Machine-learning estimates, not calculations

estimated r2SCAN+rVV10 gives Pm-3m TiRu(100) on P213 PdGa(100) a work of separation of 3.39 J/m².
estimated r2SCAN+rVV10 gives the orthorhombic palladium monosilicide (111)/orthorhombic silver(III) oxide (110) interface (remark: this method failed a lab check: work of separation) a work of separation of 5.27 J/m².
estimated r2SCAN+rVV10 predicts that Fddd TiGe2(111) on Pm-3m BaSnO3(100) (remark: this method failed a lab check: work of separation) has a work of separation of 1.32 J/m².
estimated r2SCAN+rVV10 predicts that the hexagonal cobalt(0001)/antifluorite potassium telluride (111) interface (remark: this method failed a lab check: work of separation) has a work of separation of 0.65 J/m².
estimated r2SCAN+rVV10 gives the orthorhombic Zr₃AlN(001)/hexagonal Ta₂GaC(0001) interface a work of separation of 3.88 J/m².
estimated r2SCAN+rVV10 predicts that the cubic tantalum carbide (100)/cubic lead selenide (111) interface (remark: this method failed a lab check: work of separation) has a work of separation of 0.65 J/m².
estimated r2SCAN+rVV10 predicts that I4/mmm HfH2(101) on P63/mmc C(0001) has a work of separation of 0.43 J/m².
estimated r2SCAN+rVV10 gives the hexagonal palladium monotelluride (0001)/orthorhombic platinum silicide (101) interface a work of separation of 2.55 J/m².